Compound; Space group; Case; Method; Remark; Result
non-crystalline Si–La–Hf–O (14.4 at.% Si, 10.5 at.% La, 10.2 at.% Hf and 64.9 at.% O); -; -; ML-r2SCAN+rVV10; a learned potential made the glass; E 88 GPa
Co₃Cu₂Ni₃; Imm2; -; ML-r2SCAN; -; heat of formation 0.0 eV per atom
C₅H₅CuN₄; Pca2₁; V(C) defect, under the most favorable growth conditions for the defect; ML-r2SCAN with HSE06 band edges; further charges may be stable; ΔHf (EF = E_VBM + Eg/2) 1.0 eV
Fe(110)/Sr-terminated orthorhombic perovskite-structured SrZrO₃(101) interface; -; -; ML-r2SCAN+rVV10; this method failed a lab check; work of separation 1.3 J m-2
non-crystalline Al–W–Ti–La–O (16.2 at.% Al, 8.8 at.% W, 5.4 at.% Ti, 3.4 at.% La and 66.3 at.% O); -; -; ML-r2SCAN+rVV10; a learned potential made the glass; density (d) 4.8 g/cm^3
Mg2Ti6InSi2Ni7Ir5; Cm; -; ML-r2SCAN; -; bulk modulus B 195 GPa
1L GeSe in contact with Co(0001); -; -; ML-r2SCAN+rVV10 with HSE06 band edges; this method failed a lab check; Schottky barrier height for electrons 1.0 eV
BiOI(001) deposited on BaZnF₄(110), lattice match 2; -; -; ML-r2SCAN+rVV10; this method failed a lab check; work of separation 0.2 J m-2
ZnAlSbTe; R3m; T = 300 K; ML-r2SCAN; -; isotope-pure lattice thermal conductivity (LTC) 17 W m⁻¹ K⁻¹
amorphous B55H19Ta20Sr6 at 2.345 g/cm³; -; -; ML-r2SCAN; a learned potential made the glass; static relative permittivity εr 15
InAlAs (68.75% In)–In₀.₅Al₀.₃₁₂₅Ga₀.₁₈₇₅As heterointerface, strained to InAs (001); -; -; ML-HSE06 + SOC; this method failed a lab check; valence band offset (In₀.₆₈₇₅Al₀.₃₁₂₅As relative to In₀.₅Al₀.₃₁₂₅Ga₀.₁₈₇₅As) -0.1 eV
MgZr₂Mn₂Au₃; P6̄2m; -; ML-r2SCAN; -; room-temperature resistivity 72 μΩ·cm